ML-HSE06 with spin-orbit coupling where it matters, averaged at 300 K, over all directions gives monoclinic Al6As4O15 (C2/c) (carriers: holes) a HSE06 mean hole effective mass mh* of 3.9 m_e.

ML-r²SCAN predicts that triclinic AgCdF6 (P-1) has an average electron effective mass of 7.3 m_e.

ML-r2SCAN+rVV10 predicts that orthorhombic LiCdTeCl (I212121) has a predicted bandgap energy of 2.17 eV.

ML-r²SCAN gives tetragonal YbSe2 (I4/mcm) a formation energy from the elements of -1.53 eV atom⁻¹.